Estimates for ideal, clean interfaces

* cubic HfN(100)/tetragonal CoGa3(100) interface: ML-estimated r2SCAN+rVV10 interfacial work of separation 2.23 J/m^2
* face-centered cubic Ac(100)/cubic KBr(100) interface: ML-estimated r2SCAN+rVV10 (remark: this method failed a lab check: work of separation) interfacial work of separation 0.3 J/m^2
* orthorhombic VB(010)/cubic ScNiSb(100) interface: ML-estimated r2SCAN+rVV10 (remark: this method failed a lab check: work of separation) interfacial work of separation 3.19 J/m^2
* LaGaO3(120)/K(110) interface: ML-estimated r2SCAN+rVV10 (remark: this method failed a lab check: a work of adhesion's change between two substrates) interfacial work of separation 0.76 J/m^2
* orthorhombic LaScO3(100)/tetragonal AlGaAs2(100) [zincblende (110)] interface: ML-estimated r2SCAN+rVV10 interfacial work of separation 1.92 J/m^2
* monoclinic TaAs2(20-1)/cubic KBr(100) interface: ML-estimated r2SCAN+rVV10 (remark: this method failed a lab check: work of separation) interfacial work of separation 0.33 J/m^2
* C2/m TaTe2(20-1) on R-3m Y2C(0001): ML-estimated r2SCAN+rVV10 interfacial work of separation 2.41 J/m^2
* C49 HfGe2(001)/cubic YH2(111) interface: ML-estimated r2SCAN+rVV10 interfacial work of separation 1.85 J/m^2
* rhombohedral KSmS2(10-14)/tetragonal AlInP2(112) [zincblende (110)] interface: ML-estimated r2SCAN+rVV10 interfacial work of separation 0.64 J/m^2
* hexagonal Sc5Ge3(10-10)/tetragonal InGaP2(112) [zincblende (110)] interface: ML-estimated r2SCAN+rVV10 (remark: this method failed a lab check: work of separation) interfacial work of separation 2.23 J/m^2
* KCl(110)/Pt(111) interface: ML-estimated r2SCAN+rVV10 (remark: this method failed a lab check: a work of adhesion's change between two substrates) interfacial work of separation 0.62 J/m^2
* orthorhombic Ir2Si(001)/WC-type ZrTe(10-11) interface: ML-estimated r2SCAN+rVV10 interfacial work of separation 3.65 J/m^2